Machine-learning estimates, not calculations

At the ML-predicted HSE06 level, the nearest-neighbour pair of a single Ba atom replacing Ga and Y occupying one Ga site in zinc-blende GaAs in F-43m shows a binding energy (positive if they attract) (Ba_Ga(+1) + Y_Ga(0) → Ba_Ga–Y_Ga(+1)) of 0.12 eV.